amorphous 37.9In2O3·45.5WO3·16.6ZnO by ML-DFT-r2SCAN (remark: a learned potential made the glass) => total dielectric constant (electronic + ionic) 14.9
amorphous 32.8Al2O3·16.4Y2O3·32.8SiO2·17.9HfO2 by ML-DFT-r2SCAN (remark: a learned potential made the glass) => total dielectric constant (electronic + ionic) 10.5
amorphous As43Ge5Se52 by ML-DFT-r2SCAN (remark: a learned potential made the glass) => total dielectric constant (electronic + ionic) 11.0
amorphous 93TiO2·7Nb2O5 by ML-DFT-r2SCAN (remark: a learned potential made the glass) => total dielectric constant (electronic + ionic) 31.9
amorphous Ti42S41Al17 oxynitride with 46% N by ML-DFT-r2SCAN (remark: a learned potential made the glass) => total dielectric constant (electronic + ionic) 18.1
amorphous As38B2Te37Se23 by ML-DFT-r2SCAN (remark: a learned potential made the glass) => total dielectric constant (electronic + ionic) 19.3
amorphous Mg52Si28Ge20 oxide by ML-DFT-r2SCAN (remark: a learned potential made the glass) => total dielectric constant (electronic + ionic) 8.1
amorphous As49Te27S24 by ML-DFT-r2SCAN (remark: a learned potential made the glass) => total dielectric constant (electronic + ionic) 16.4
amorphous Zn0.92Al0.08O0.906N0.09 by ML-DFT-r2SCAN (remark: a learned potential made the glass) => total dielectric constant (electronic + ionic) 12.0
amorphous 37.8GeO2·34.6SiO2·19.5ZrO2·8.1Al2O3 by ML-DFT-r2SCAN (remark: a learned potential made the glass) => total dielectric constant (electronic + ionic) 7.13
amorphous Sc69Al20Y11 oxide by ML-DFT-r2SCAN (remark: a learned potential made the glass) => total dielectric constant (electronic + ionic) 17.7
amorphous Mg46Co45Si9 oxide by ML-DFT-r2SCAN (remark: a learned potential made the glass) => total dielectric constant (electronic + ionic) 11.1
amorphous Ge31As32Te27Se10 by ML-DFT-r2SCAN (remark: a learned potential made the glass) => total dielectric constant (electronic + ionic) 19.9
amorphous 64.3MgO·33.7HfO2·2Nb2O5 by ML-DFT-r2SCAN (remark: a learned potential made the glass) => total dielectric constant (electronic + ionic) 14.8
amorphous Sn32As10Se11S47 by ML-DFT-r2SCAN (remark: a learned potential made the glass) => total dielectric constant (electronic + ionic) 22.2
amorphous Ge8Si24Te6S62 by ML-DFT-r2SCAN (remark: a learned potential made the glass) => total dielectric constant (electronic + ionic) 5.42